Estimated by a model fitted to DFT

## wurtzite-derived Zn₂PN₃(100)/cubic GaP(110) interface
ML-predicted r2SCAN+rVV10 results
work of interfacial separation: 1 J/m²

## Cmcm LaRh(001) on Pnnm FeSe2(010)
ML-predicted r2SCAN+rVV10 results
remark: this method failed a lab check: work of separation
work of interfacial separation: 2.2 J/m²